RbAgO(101) (I4/mmm)/SiGe(110) (F4̄3m) heterostructure by ML-r2SCAN+rVV10 with HSE06 band edges -> band offset CBM(RbAgO) − CBM(SiGe) 0.70 eV
R-3 CaSnO3(0001) on F-43m TiCoSb(100) by ML-r2SCAN+rVV10 with HSE06 band edges -> band offset CBM(CaSnO₃) − CBM(TiCoSb) -0.35 eV
La₂Hf₂O₇(110) (Fd3̄m)/TmNiSb(110) (F4̄3m) heterostructure by ML-r2SCAN+rVV10 with HSE06 band edges (remark: 4f levels left out) -> band offset CBM(La₂Hf₂O₇) − CBM(TmNiSb) 1.48 eV
Cs₂Se₃(110) (Cmc2₁)/GaAs(111)B (F4̄3m) heterostructure by ML-r2SCAN+rVV10 with HSE06 band edges -> band offset CBM(Cs₂Se₃) − CBM(GaAs) -0.37 eV
Dy₂O₃(110) (Ia3̄)/TiO₂(112) (I4₁/amd) heterostructure by ML-r2SCAN+rVV10 with HSE06 band edges (remark: 4f levels left out) -> band offset CBM(Dy₂O₃) − CBM(TiO₂) 2.38 eV
CdSe(112̄0) (P6₃mc)/GaN(100) (F4̄3m) heterostructure, lattice match 2 by ML-r2SCAN+rVV10 with HSE06 band edges -> band offset CBM(CdSe) − CBM(GaN) -0.80 eV
P21/c La2Si2O7(011) on P4mm BaTiO3(100) by ML-r2SCAN+rVV10 with HSE06 band edges -> band offset CBM(La₂Si₂O₇) − CBM(BaTiO₃) 3.51 eV
K₂Te(111) (Fm3̄m)/GeTe(110) (Fm3̄m) heterostructure by ML-r2SCAN+rVV10 with HSE06 band edges -> band offset CBM(K₂Te) − CBM(GeTe) 2.00 eV
Cu₂ZnSiS₄(010) (Pmn2₁)/Si₃N₄(101̄0) (P31c) heterostructure by ML-r2SCAN+rVV10 with HSE06 band edges -> band offset CBM(Cu₂ZnSiS₄) − CBM(Si₃N₄) -2.66 eV
InP(110) (F4̄3m)/AlAs(110) (F4̄3m) heterostructure by ML-r2SCAN+rVV10 with HSE06 band edges -> band offset CBM(InP) − CBM(AlAs) -0.51 eV
R-3c Ga2O3(0001) on P3121 S(10-10) by ML-r2SCAN+rVV10 with HSE06 band edges -> band offset CBM(Ga₂O₃) − CBM(S) 0.97 eV
P42/nmc HgI2(001) on P-3m1 ThCu2P2(0001) by ML-r2SCAN+rVV10 with HSE06 band edges -> band offset CBM(HgI₂) − CBM(ThCu₂P₂) -0.34 eV
YCuO₂(112̄2) (P6₃/mmc)/YPO₄(110) (I4₁/amd) heterostructure by ML-r2SCAN+rVV10 with HSE06 band edges -> band offset CBM(YCuO₂) − CBM(YPO₄) -1.10 eV
AlP(100) (F4̄3m)/Ca₄Sb₂O(001) (I4/mmm) heterostructure by ML-r2SCAN+rVV10 with HSE06 band edges -> band offset CBM(AlP) − CBM(Ca₄Sb₂O) -0.07 eV
MoSe₂(0001) (P6₃/mmc)/K₂HgO₂(001) (I4/mmm) heterostructure by ML-r2SCAN+rVV10 with HSE06 band edges -> band offset CBM(MoSe₂) − CBM(K₂HgO₂) -2.34 eV
CaCl₂(100) (Pnnm)/HfO₂(111) (Fm3̄m) heterostructure by ML-r2SCAN+rVV10 with HSE06 band edges -> band offset CBM(CaCl₂) − CBM(HfO₂) 1.27 eV
CaTe(100) (Fm3̄m)/CuBSe₂(101) (I4̄2d) heterostructure by ML-r2SCAN+rVV10 with HSE06 band edges -> band offset CBM(CaTe) − CBM(CuBSe₂) -0.65 eV
MgAs₄(101) (P4₁2₁2)/GeSe(001) (Pnma) heterostructure by ML-r2SCAN+rVV10 with HSE06 band edges -> band offset CBM(MgAs₄) − CBM(GeSe) -0.06 eV
Ga₃PO₇(112̄0) (R3m)/Mg₂Sn(111) (Fm3̄m) heterostructure by ML-r2SCAN+rVV10 with HSE06 band edges -> band offset CBM(Ga₃PO₇) − CBM(Mg₂Sn) 0.91 eV
CuGaSe₂(110) (I4̄2d)/Ba₂BiSbO₆(011̄2) (R3̄) heterostructure, lattice match 3 by ML-r2SCAN+rVV10 with HSE06 band edges -> band offset CBM(CuGaSe₂) − CBM(Ba₂BiSbO₆) -0.78 eV
PbTe(111) (Fm3̄m)/CdS(111)A (F4̄3m) heterostructure by ML-r2SCAN+rVV10 with HSE06 band edges -> band offset CBM(PbTe) − CBM(CdS) -0.44 eV
Pnma Sb2Se3(100) on Pbam PbZrO3(001) by ML-r2SCAN+rVV10 with HSE06 band edges -> band offset CBM(Sb₂Se₃) − CBM(PbZrO₃) -1.29 eV
Pb₂OClF(001) (Cmme)/WSe₂(0001) (P6₃/mmc) heterostructure by ML-r2SCAN+rVV10 with HSE06 band edges -> band offset CBM(Pb₂OClF) − CBM(WSe₂) 0.00 eV
BaHCl(001) (P4/nmm)/GeTe(110) (Fm3̄m) heterostructure, lattice match 2 by ML-r2SCAN+rVV10 with HSE06 band edges -> band offset CBM(BaHCl) − CBM(GeTe) 2.30 eV
P42/mnm ZnF2(100) on C2/m Al2O3(100) by ML-r2SCAN+rVV10 with HSE06 band edges -> band offset CBM(ZnF₂) − CBM(Al₂O₃) -2.55 eV
KYS₂(101̄4) (R3̄m)/BaCeO₃(001) (Pnma) heterostructure by ML-r2SCAN+rVV10 with HSE06 band edges -> band offset CBM(KYS₂) − CBM(BaCeO₃) 0.66 eV
As₂O₅(100) (P2₁2₁2₁)/SrBi₂O₄(100) (C2/m) heterostructure by ML-r2SCAN+rVV10 with HSE06 band edges -> band offset CBM(As₂O₅) − CBM(SrBi₂O₄) -1.92 eV
P-3m1 ZrSe2(0001) on Fd-3m Si(100) by ML-r2SCAN+rVV10 with HSE06 band edges -> band offset CBM(ZrSe₂) − CBM(Si) -0.24 eV
Cs₂PtC₂(101̄0) (P3̄m1)/Si(110) (Fd3̄m) heterostructure by ML-r2SCAN+rVV10 with HSE06 band edges -> band offset CBM(Cs₂PtC₂) − CBM(Si) 0.91 eV
Rb₂Se(111) (Fm3̄m)/InSe(0001) (P6₃/mmc) heterostructure by ML-r2SCAN+rVV10 with HSE06 band edges -> band offset CBM(Rb₂Se) − CBM(InSe) 2.58 eV
SrTiO₃(100) (Pm3̄m)/ZnF₂(101) (P4₂/mnm) heterostructure by ML-r2SCAN+rVV10 with HSE06 band edges -> band offset CBM(SrTiO₃) − CBM(ZnF₂) -0.77 eV
Sr₃BiN(110) (Pm3̄m)/Bi₂Se₃(0001) (R3̄m) heterostructure by ML-r2SCAN+rVV10 with HSE06 band edges -> band offset CBM(Sr₃BiN) − CBM(Bi₂Se₃) 1.67 eV